monoclinic Th$_5$C$_2$Au$_4$ (#12); ML-r²SCAN+rVV10; predicted band gap 0.00 eV
rhombohedral RbTbS$_2$(10$\bar{1}$4)/rhombohedral AgScO$_2$(0001) stack; ML-r²SCAN+rVV10 with HSE06 band edges (remark: 4f levels left out); valence offset (film less substrate) -0.45 eV